Predictions of a model fitted to DFT for possibly hypothetical materials (not simulated directly).

| formula | symmetry | case | theory | E_f [eV] |
|---|---|---|---|---|
| CaPt3Al2 | P6/mmm | neutral Al vacancy, Al-rich | ML-DFT-r2SCAN | 2.36 |